formula	symmetry	functional	result
CaSnIn	Pnma	ML-DFT-r2SCAN	ε2 at 1.5 eV excluding the intraband (Drude) term 28.1
Ni5Ge	Cmmm	ML-DFT-r2SCAN	F_vib including zero-point energy at 100 K 34.6 meV per atom